formula; symmetry; functional; 400–700 nm absorption cross section per volume of a sphere in water in the small-particle limit [μm²/μm³]
Ca2La4Mo3Pt9; P4/mmm; ML-DFT (r2SCAN); 16.4
Zn5Ir4; No. 139; ML-DFT (r2SCAN); 13.8
NiZrAs2; No. 71; ML-DFT (r2SCAN); 14.2
LaY2Al6; P6/mmm; ML-DFT (r2SCAN); 13.6
Sc3Mg2Ni; P4/mmm; ML-DFT (r2SCAN); 23.3
Ca2NiCu3As4; P-4m2; ML-DFT (r2SCAN); 20.3
AgIrSc2C; No. 123; ML-DFT (r2SCAN); 16.8
Sr3Ta8V3Sn3Ir10; I4/mmm; ML-DFT (r2SCAN); 10.4
Nb6CP2; C2/m; ML-DFT (r2SCAN); 11.5
Sn2Ga4RhLa2; No. 139; ML-DFT (r2SCAN); 13.9
Sc17CaB36; No. 166; ML-DFT (r2SCAN); 13.4
SnCuPd2; No. 225; ML-DFT (r2SCAN); 34.8
ScCo3Zn9; C2/m; ML-DFT (r2SCAN); 14.4
V2Ta20Si15C2; No. 8; ML-DFT (r2SCAN); 13.1
InZn2Si; No. 63; ML-DFT (r2SCAN); 6.23
Re4Fe3V15Sm2; No. 65; ML-DFT (r2SCAN); 9.9
Cu2MgSi2; No. 139; ML-DFT (r2SCAN); 14.3
Cu2Rh2Ti; No. 12; ML-DFT (r2SCAN); 9.9
InIrLa5; No. 123; ML-DFT (r2SCAN); 19.0
Pd3InMg3Ca2Sr2; No. 148; ML-r²SCAN+rVV10; 38.2
Ga2Pd3PtLa2; No. 156; ML-DFT (r2SCAN); 22.3
Sc2Sr3O7; No. 139; ML-r²SCAN+U; 6.64
Zn3NiMg; No. 11; ML-DFT (r2SCAN); 12.4
Al3AuLa2; No. 166; ML-DFT (r2SCAN); 15.8